Rough figures, taken from calculations and perturbed at random.

The value we adopt for the approximate r2SCAN diffusion activation energy of the molybdenum–vacancy pair moving on the cobalt sublattice in hcp cobalt is 2.81 eV.
When the zinc–vacancy pair moving on the silver sublattice in silver is treated with approximate r2SCAN, the diffusion activation energy is 1.2 eV.
According to approximate r2SCAN, the diffusion activation energy for the magnesium–vacancy pair moving on the aluminum sublattice in aluminum equals about 1.61 eV.
Using approximate r2SCAN, we find that the diffusion activation energy for the ruthenium–vacancy pair moving on the platinum sublattice in platinum (remark: The final single points moved r2SCAN's barrier by -0.27 eV, so it depends on the k-points, or on which electronic state a run finds) is about 2.30 eV.
